Estimates, from a fitted model

For each compound: ML-estimated thermal conductivity κ [W m⁻¹ K⁻¹]; ML-estimated compression modulus [gigapascals]; ML-estimated Young's modulus [GPa]
EuAl4CdS8 (P-4) 1.4, 45.7, 58
Sr2BaO2I2 1.2, 33.4, 42.6
LiAlS2 10, 50, 60
CeS2SeCl2 1.0, 25.3, 31.5
Al2Zn13Hg3Te16S3 0.9, 51, 58
Pb0.8Ba0.2S 0.69, 45.6, 64
PH3S4 2.8, 9.3, 13.7
Pb4Ti2Ta2O13 1.7, 103, 136
NiSbPd 25, 141, 120
LiBiSe2 0.8, 40.4, 52
Cu2GeP1.95As0.05 5.1, 94, 120
Zr3Pd3P4 5.2, 160, 170
Ta2PdO6 (C2/m) 7.1, 194, 194
Ta2TeS6 (C2/m) 2.8, 45.7, 60
AsP2Pd2 15, 123, 128
Hg5In2S8 1.0, 37.8, 37.6
GaAg1.75As5.75Se10.6S0.4 0.69, 27.0, 33.4
LiY0.83Lu0.17F4 4.6, 82, 92
BeZn2P2 5.9, 82, 126
NaY(TeO4)2 2.8, 106, 118
BaPr2CuO5 2.0, 120, 146
CdFBaBiS3 0.70, 43.0, 58
Li9BiTe6 (I4/mcm) 0.9, 26.4, 34.7
TaNi2Se2 8, 64, 83
P0.74Sb0.26 6.8, 37.7, 61
Ge2Ru (Fddd) 6.5, 172, 221
Cu3NbS2.6Se1.4 2.9, 43.6, 65
GaSbTe3 0.74, 28.1, 36.0
Li2GeMo3S8 2.7, 63, 82
Rb0.25Cs0.75I 0.79, 12.5, 17.3
Er2Zn3P2C3S17 1.1, 25.7, 33.2
SrCo1.9Ni0.1As2 (I4/mmm) 12, 65, 93